Compound	Space group	System	Method	Result
Ti₃Si₁₀Ge₂O₃₀	P-1	T = 300 K	ML-r2SCAN	kL (no isotope scattering) 6.4 W/(m K)
Ca3Al25Bi3P24	Cm	temperature: 300	ML-r2SCAN+rVV10	isotropic average of the lattice thermal conductivity tensor at 300 K without isotopic disorder (phonon Boltzmann equation, r2SCAN meta-GGA) 7.8 W/(m K)